## RaBiO₂I (Cmcm)
ML-r2SCAN results
Debye temp. (from avg. phonon frequency): 365 K

## CaInSnClO₄ (Pmmn)
ML-r2SCAN+rVV10 results
Debye temp. (from avg. phonon frequency): 591 K

## HgCd₂TeS₂ (Cmc2₁)
ML-r2SCAN+rVV10 results
Debye temp. (from avg. phonon frequency): 267 K

## RaRuO3 (Fmm2)
ML-r2SCAN results
Debye temp. (from avg. phonon frequency): 571 K

## AgB26N27 (Cm)
ML-r2SCAN results
Debye temp. (from avg. phonon frequency): 1564 K

## YAlGaNi₂AgSe₆ (P1)
ML-r2SCAN results
Debye temp. (from avg. phonon frequency): 296 K

## Li₂Fe₃Cu₂P₄O₁₆ (P3m1)
ML-r2SCAN results
Debye temp. (from avg. phonon frequency): 865 K

## Mn₃Cu (I4₁32)
ML-r2SCAN results
Debye temp. (from avg. phonon frequency): 330 K

## Mn₃GaO₆ (Ia3̄)
ML-r2SCAN+rVV10 results
Debye temp. (from avg. phonon frequency): 719 K

## LiInSnSe4 (I-4)
ML-r2SCAN+rVV10 results
Debye temp. (from avg. phonon frequency): 306 K

## YPd₂Si (Fm3̄m)
ML-r2SCAN results
Debye temp. (from avg. phonon frequency): 253 K

## PtZn2 (Pnnm)
ML-r2SCAN results
Debye temp. (from avg. phonon frequency): 264 K

## Zr6Cu3W3C5 (Cmcm)
ML-r2SCAN results
Debye temp. (from avg. phonon frequency): 552 K

## RbNaSe (P4/nmm)
ML-r2SCAN+rVV10 results
Debye temp. (from avg. phonon frequency): 217 K

## Cs₃AlPbSe₃O (P6₃/m)
ML-r2SCAN results
Debye temp. (from avg. phonon frequency): 272 K

## Al₂Sn₂Te₃S₂ (R3̄m)
ML-r2SCAN+rVV10 results
Debye temp. (from avg. phonon frequency): 299 K